Estimates, from a fitted model

# ML-estimated bandgap [eV]; ML-estimated Young's modulus [GPa]; ML-estimated bulk modulus [gigapascals]
hexagonal Ag₂Al₂Bi₂Br₈S₃ (space group P-62c, #190): 2.01, 22.6, 19.6
Ge₀.₂₅Si₀.₇₅C: 2.87, 424, 216
Sr₀.₀₅Ca₀.₉₅Eu₂S₄: 1.84, 74, 70
Au₇GeISe₅: 1.16, 30.1, 35.8
Al₀.₆Si₀.₄: 0.89, 103, 79
Tb₂Te₃: 0.76, 69, 54
Co₅Li₂O₂₄P₆: 2.57, 130, 79
SrO₀.₀₈C₁.₉₂: 3.05, 43.4, 51
Pt0.95Ir0.05P2: 0.61, 311, 241
Zn₃.₃₈GaSn₁.₆₂O₇: 3.01, 109, 111
ClPSr₂: 2.16, 56, 35.6
N₆Ru: 2.27, 38.3, 24.2
LaVO3.8Se0.2 (space group P21/c): 2.01, 126, 120
CuH₂: 2.93, 75, 60
O₉Sb₂Se₂: 4.04, 65, 39.0
Zn₀.₈₅Be₀.₁₅K₂SiTe₄: 1.80, 25.4, 19.3